Estimates, from a fitted model

Columns: ML-estimated characteristic Debye temperature [kelvin]; ML-estimated hardness [GPa]; ML-estimated thermal conductivity λ [W/m·K]; ML-estimated bulk modulus K [GPa]; ML-estimated Young modulus [gigapascals]
Pb0.6Sn0.4Se0.8Te0.2: 190, 0.53, 0.88, 48, 64
Sn6LuBr6: 150, 0.96, 1.70, 24, 29
CdCsH4Cl3O2: 180, 0.77, 0.72, 15, 19
Zr2ErLaO7 (P2_1/c, #14): 500, 10.8, 1.43, 160, 220
Ga2N3Nd: 480, 12.8, 5.9, 160, 200
LaFePO0.92F0.08: 360, 5.5, 3.53, 100, 130
RuS: 410, 6.5, 16.5, 190, 190
S0.3Se0.7: 150, 0.52, 1.41, 13, 23
Cd4SrRb2Sb4: 160, 1.44, 0.85, 27, 33
La5SiPb3: 170, 2.27, 0.73, 52, 65
ZnCu3Sr: 240, 3.44, 44.5, 63, 69
NdPPt3: 220, 5.1, 10.6, 160, 150
Zr5Ge2.77Ru0.23: 350, 9.2, 10.5, 120, 200
Ba2MgTe3: 170, 1.61, 1.08, 33, 44
AsRu2: 330, 6.9, 5.9, 220, 200
Pr2N3: 340, 8.4, 3.65, 120, 140
AlSn: 270, 2.09, 26.7, 56, 70
Ba2CaSb2: 180, 1.92, 1.14, 29, 40
Co2LuGe2: 350, 5.9, 27.5, 140, 180
Pb0.82Sn0.2Se0.8Te0.18: 180, 0.53, 0.89, 48, 65
MnCaSi3: 470, 7.7, 6.3, 90, 150
BaRu2As1.25Ge0.75: 270, 4.46, 15.1, 78, 110
Al2Sb3As: 250, 3.47, 4.23, 50, 74
Nb0.8Al0.2B2: 840, 23.0, 51, 250, 480
NiSn2: 240, 3.73, 52, 100, 100
Mn2CaN2: 480, 8.7, 7.8, 110, 180
Pb0.35Bi0.14Sn0.21In0.3Te: 170, 0.53, 0.71, 38, 54
Rb3B6BrS10: 240, 2.20, 1.32, 21, 30
YMgGe3: 290, 4.06, 15.8, 67, 100
LaSr0.99Ba0.01NiO4: 400, 7.3, 3.39, 130, 160
Zn2SbH3O6: 410, 3.28, 2.61, 80, 100
Hf0.8Nb0.2: 160, 2.35, 16.1, 100, 90